Neural-network predictions

compound  space group  method  result
YAg5Te4  P-1  ML-r2SCAN  electronic dielectric constant 11.4
Cs₂LiY₅Cu₂S₁₀  P1, triclinic  ML-r2SCAN  ion-clamped dielectric constant (r²SCAN) 5.62